Surrogate-model predictions

With estimated r2SCAN+rVV10, we obtain for P6322 Ni3N(11-21) on C2/m As2Te3(001) (remark: this method failed a lab check: work of separation) a work of separation per unit area of 1.88 J m⁻². With estimated r2SCAN+rVV10, we obtain for an Au (100)/NiS (10-11) junction a work of separation per unit area of 1.52 J m⁻². Calculations on a Hf<sub>5</sub>Si<sub>3</sub> (0001)/Pt<sub>3</sub>Ge<sub>2</sub> (101) junction with estimated r2SCAN+rVV10 yield a work of separation per unit area of 4.18 J m⁻². Calculations on an InTe (110)/Ti<sub>3</sub>InN (100) junction with estimated r2SCAN+rVV10 yield a work of separation per unit area of 1.96 J m⁻². Calculations on a Ti<sub>2</sub>C (111)/WS<sub>2</sub> (0001) junction with estimated r2SCAN+rVV10 (remark: this method failed a lab check: work of separation) yield a work of separation per unit area of 2.87 J m⁻². Calculations on a Pd (111)/KErS<sub>2</sub> (0001) junction with estimated r2SCAN+rVV10 (remark: this method failed a lab check: work of separation) yield a work of separation per unit area of 0.52 J m⁻². Calculations on a SiTe<sub>2</sub> (01-11)/BaGeF<sub>6</sub> (01-12) junction with estimated r2SCAN+rVV10 (remark: this method failed a lab check: work of separation) yield a work of separation per unit area of 0.18 J m⁻². With estimated r2SCAN+rVV10, we obtain for R-3 Mo3Te4(10-11) on I23 Bi12GeO20(100) (remark: this method failed a lab check: work of separation) a work of separation per unit area of 0.5 J m⁻². Calculations on Ca-terminated CaSnO<sub>3</sub> (010) covered by Nb (110) with estimated r2SCAN+rVV10 (remark: this method failed a lab check: a work of adhesion's change between two substrates) yield an interface separation energy of 1.66 J m⁻². With estimated r2SCAN+rVV10, we obtain for a Re (0001)/tetragonal MoO<sub>2</sub> (101) junction a work of separation per unit area of 3.19 J m⁻². Calculations on a Ni<sub>3</sub>Sn<sub>4</sub> (100)/CaCrO<sub>4</sub> (110) junction with estimated r2SCAN+rVV10 (remark: this method failed a lab check: work of separation) yield a work of separation per unit area of 1.09 J m⁻². Calculations on a HfGe<sub>2</sub> (010)/Bi<sub>2</sub>In<sub>4</sub>S<sub>9</sub> (001) junction with estimated r2SCAN+rVV10 (remark: this method failed a lab check: work of separation) yield a work of separation per unit area of 1.75 J m⁻². Calculations on a Mg (10-10)/YB<sub>12</sub> (111) junction with estimated r2SCAN+rVV10 yield a work of separation per unit area of 3.86 J m⁻². Calculations on Fm-3m DyH2(110) on P42/mnm TiO2(110) with estimated r2SCAN+rVV10 (remark: this method failed a lab check: work of separation) yield a work of separation per unit area of 1.88 J m⁻². Calculations on a MnPd (101)/ZnSe (110) junction with estimated r2SCAN+rVV10 (remark: this method failed a lab check: work of separation) yield a work of separation per unit area of 1.5 J m⁻². With estimated r2SCAN+rVV10, we obtain for an YF<sub>3</sub> (010)/Mg<sub>3</sub>NF<sub>3</sub> (100) junction a work of separation per unit area of 0.59 J m⁻². With estimated r2SCAN+rVV10, we obtain for P3121 IrGe4(0001) on Pmmn Cu3Sn(021) a work of separation per unit area of 1.99 J m⁻². Calculations on Cmcm TiSi2(021) on P42/mnm SnO2(110) with estimated r2SCAN+rVV10 (remark: this method failed a lab check: work of separation) yield a work of separation per unit area of 1.67 J m⁻². With estimated r2SCAN+rVV10, we obtain for P-3m1 Zr5Te6(11-20) on P63/mmc TiSe(10-10) a work of separation per unit area of 1.15 J m⁻². Calculations on a ZrN (100)/Ta (111) junction with estimated r2SCAN+rVV10 yield a work of separation per unit area of 3.25 J m⁻². With estimated r2SCAN+rVV10, we obtain for P213 CoSi(100) on P63/mmc SrAgP(10-12) (remark: this method failed a lab check: work of separation) a work of separation per unit area of 1.74 J m⁻². With estimated r2SCAN+rVV10, we obtain for an YRh<sub>2</sub> (100)/Li<sub>2</sub>CeP<sub>2</sub> (0001) junction (remark: this method failed a lab check: work of separation) a work of separation per unit area of 1.99 J m⁻². Calculations on a TaB<sub>2</sub> (10-11)/MgRh<sub>2</sub>O<sub>4</sub> (110) junction with estimated r2SCAN+rVV10 (remark: this method failed a lab check: work of separation) yield a work of separation per unit area of 3.18 J m⁻². With estimated r2SCAN+rVV10, we obtain for a ZrMo<sub>2</sub> (110)/NaI (100) junction (remark: this method failed a lab check: work of separation) a work of separation per unit area of 0.84 J m⁻². With estimated r2SCAN+rVV10, we obtain for a Ni<sub>3</sub>S<sub>2</sub> (01-12)/ScN (100) junction (remark: this method failed a lab check: work of separation) a work of separation per unit area of 1.79 J m⁻². With estimated r2SCAN+rVV10, we obtain for a TiAl (110)/NdSF (001) junction (remark: this method failed a lab check: work of separation) a work of separation per unit area of 1.87 J m⁻². With estimated r2SCAN+rVV10, we obtain for a Cu<sub>3</sub>Ge (001)/LaPd<sub>3</sub> (100) junction a work of separation per unit area of 2.9 J m⁻². Calculations on Fm-3m ZrN(100) on I4/mmm La2O2Te(101) with estimated r2SCAN+rVV10 (remark: this method failed a lab check: work of separation) yield a work of separation per unit area of 0.82 J m⁻². With estimated r2SCAN+rVV10, we obtain for a ZrAl<sub>3</sub> (001)/Cu<sub>3</sub>TaSe<sub>4</sub> (100) junction (remark: this method failed a lab check: work of separation) a work of separation per unit area of 1.31 J m⁻². Calculations on a Cr<sub>3</sub>C<sub>2</sub> (001)/rhombohedral MoS<sub>2</sub> (0001) junction with estimated r2SCAN+rVV10 (remark: this method failed a lab check: work of separation) yield a work of separation per unit area of 1.73 J m⁻². Calculations on I4/mcm CuAl2(110) on P63/mmc BN(0001) with estimated r2SCAN+rVV10 (remark: this method failed a lab check: work of separation) yield a work of separation per unit area of 0.47 J m⁻². Calculations on a K<sub>3</sub>As (10-10)/ScAl<sub>3</sub>N<sub>4</sub> (010) [wurtzite (11-20)] junction with estimated r2SCAN+rVV10 yield a work of separation per unit area of 0.77 J m⁻².